Task: estimate the ML-DFT-r2SCAN result for EuGe(BO3)2 (R-3, No. 148).
Answer: average electron effective mass 0.8 m0

Task: estimate the ML-DFT-r2SCAN result for Ag2AsNbO6 (R3).
Answer: average electron effective mass 0.6 m0

Task: estimate the ML-r2SCAN+rVV10 result for C8H30N4O24Sb2 (P1, No. 1).
Answer: average electron effective mass 9 m0

Q: What does ML-DFT-r2SCAN give for RbBS2 (R-3c, No. 167)?
A: The average electron effective mass is 3 m0.

Task: estimate the ML-r2SCAN+rVV10 result for LaTl2GaBr6 (R3, No. 146).
Answer: average electron effective mass 5 m0

Q: What does ML-r2SCAN+rVV10 give for SrPr2O4 (Fd-3m)?
A: The average electron effective mass is 0.5 m0.

Task: estimate the ML-DFT-r2SCAN result for RbNa2ZnH5 (I4/mcm, No. 140).
Answer: average electron effective mass 0.6 m0

Q: What does ML-r2SCAN+rVV10 give for RbScIn2GeTe8 (Cm)?
A: The average electron effective mass is 0.6 m0.

Task: estimate the ML-r2SCAN+rVV10 result for barium arsenide (R-3c, No. 167).
Answer: average electron effective mass 0.27 m0

Task: estimate the ML-r2SCAN+rVV10 result for Cs2ThSnTe4 (P3m1, No. 156).
Answer: average electron effective mass 0.7 m0

Task: estimate the ML-DFT-r2SCAN result for CaCuSeO5 (C2/c, No. 15).
Answer: average electron effective mass 4 m0

Task: estimate the ML-r2SCAN+rVV10 result for Cs3RbBr4 (Pmma).
Answer: average electron effective mass 0.4 m0

Task: estimate the ML-r2SCAN+rVV10 result for La3BiSe6 (Cmc2_1, No. 36).
Answer: average electron effective mass 1.0 m0

Q: What does ML-DFT-r2SCAN give for Mg2(O2)F5 (Cmmm, No. 65)?
A: The average electron effective mass is 8 m0.

Q: What does ML-r2SCAN+rVV10 give for HfTaCdCl11 (P-1, No. 2)?
A: The average electron effective mass is 4 m0.

Task: estimate the ML-r2SCAN+rVV10 result for Rb2HfI2Br4 (I4/m, No. 87).
Answer: average electron effective mass 1.7 m0

Q: What does ML-r2SCAN+U give for Ba2UNpO6 (P-1, No. 2)?
A: The average electron effective mass is 1.5 m0.

Task: estimate the ML-DFT-r2SCAN result for Mg3Se2S (P42/n).
Answer: average electron effective mass 0.3 m0

Q: What does ML-r2SCAN+rVV10 give for K2SnCl4 (Cc)?
A: The average electron effective mass is 1.4 m0.

Task: estimate the ML-DFT-r2SCAN result for Mg3V6Se8S4 (P-1).
Answer: average electron effective mass 5 m0

Q: What does ML-r2SCAN+U give for Na2TaCo3P4O19 (P-1, No. 2)?
A: The average electron effective mass is 9 m0.

Task: estimate the ML-r2SCAN+rVV10 result for KCaPS4 (Pnma, No. 62).
Answer: average electron effective mass 0.9 m0

Q: What does ML-r2SCAN, without spin-orbit coupling, over all directions give for Mg3Al4Ga2Sn3N12 (P-1, No. 2)?
A: The average electron effective mass is 0.26 m0.

Task: estimate the ML-r2SCAN+rVV10 result for NaTlZnTe2 (C2/m, No. 12).
Answer: average electron effective mass 0.3 m0